Estimates, from a fitted model

For each compound: ML-estimated optical refractive index; ML-estimated band gap E_g [electron volts]
CuReH4As4N2O4 | 2.18 1.99
(NH4)2SnBr6 | 1.82 2.87
Mg0.056Hf0.056Al0.4884Ga0.3996N | 2.22 4.41
MnAlTl9Pt3F26 | 1.75 2.50
CaK2CClO3 | 1.58 5.18
Ag2PdF2(SO3)2 | 1.83 2.59
Ta2HfO7 | 2.22 3.94
Cs2TiLiF6 | 1.48 3.10
Mg3Ga2Ru3O12 | 2.36 1.02
BiLaO3 | 2.34 2.70
H2Zn | 1.93 4.64
Li3Zn4P3H12S19 | 1.95 3.52
NaSrAgAs4O12 | 1.73 3.35
YbInO3 | 2.01 3.62
K3Li3Ga2F12 | 1.38 8.95
CaClBr (P4/nmm) | 1.72 6.85